ML estimates for known or invented materials:

KBaCuSnSe4 (space group I222) / ML-HSE / electronic permittivity 5.53
ZnO(000-1) with a Nb3Au2 overlayer / ML-r2SCAN with HSE06 band edges (remark: this method failed a lab check) / electron barrier 0.29 eV